Predictions of a model fitted to DFT

Calculations on cubic Na10Be4Si4WO20 [P-43m, cubic] with ML-r²SCAN (remark: without LO-TO splitting) yield a top zone-centre optical mode of 1076 cm⁻¹.